Predictions of a model fitted to DFT for known or invented materials.

1. Gd5Y3O12 (P4/nmm): ML-r2SCAN hole mass 3.7 m_e